Estimates for ideal, clean interfaces

According to ML-r2SCAN+rVV10, the Pb₂OClF(111) (Cmme)/Sr₂NI(112̄0) (R3̄m) interface has a W_sep of 0.98 J/m2. At the ML-r2SCAN+rVV10 level, the LaCuO₃(112̄0) (R3̄c)/Sc₂Se₃(001) (Fddd) interface (remark: this method failed a lab check: work of separation) shows a W_sep of 1.65 J/m2. At the ML-r2SCAN+rVV10 level, the YB₆(110) (Pm3̄m)/KMgF₃(100) (Pm3̄m) interface (remark: this method failed a lab check: work of separation) shows a W_sep of 1.01 J/m2. According to ML-r2SCAN+rVV10, the Bi₂Se₃(0001) (R3̄m)/SrMg₂Sb₂(0001) (P3̄m1) interface has a W_sep of 0.41 J/m2. According to ML-r2SCAN+rVV10, the Nb₂Se(100) (C2/m)/Cu₃Au(111) (Pm3̄m) interface has a W_sep of 2.14 J/m2. At the ML-r2SCAN+rVV10 level, the Al₅C₃N(0001) (P6₃/mmc)/SrCl₂(111) (Fm3̄m) interface shows a W_sep of 0.26 J/m2. According to ML-r2SCAN+rVV10, the ScNiBi(110) (F4̄3m)/CaCN₂(011̄2) (R3̄m) interface has a W_sep of 0.71 J/m2. At the ML-r2SCAN+rVV10 level, Sn(100) deposited on orthorhombic perovskite-type NaTaO₃(120) (remark: this method failed a lab check: a work of adhesion's change between two substrates) shows a W_sep of 0.45 J/m2. At the ML-r2SCAN+rVV10 level, the Pt(111) (Fm3̄m)/SrCO₃(101) (Pnma) interface (remark: this method failed a lab check: work of separation) shows a W_sep of 0.67 J/m2. According to ML-r2SCAN+rVV10, the Rh₂P(100) (Fm3̄m)/Pt₃Si(110) (C2/m) interface has a W_sep of 4.07 J/m2. At the ML-r2SCAN+rVV10 level, the KErTe₂(101̄4) (R3̄m)/SnS₂(0001) (P3̄m1) interface shows a W_sep of 0.28 J/m2. According to ML-r2SCAN+rVV10, the Mg(0001) (P6₃/mmc)/Ru(101̄1) (P6₃/mmc) interface has a W_sep of 3.16 J/m2. At the ML-r2SCAN+rVV10 level, the Hf₃Ge(100) (P4₂/n)/Hf₃Te₂(001) (I4/mmm) interface shows a W_sep of 1.6 J/m2. According to ML-r2SCAN+rVV10, the BN(110) (F4̄3m)/HfO₂(101) (P4₂/nmc) interface has a W_sep of 1.23 J/m2. At the ML-r2SCAN+rVV10 level, the ZrTe(101̄0) (P6̄m2)/HoNiSb(110) (F4̄3m) interface (remark: this method failed a lab check: work of separation) shows a W_sep of 1.01 J/m2. At the ML-r2SCAN+rVV10 level, the TaRuSb(110) (F4̄3m)/Rb₂P₃(111) (Fmmm) interface shows a W_sep of 1.63 J/m2.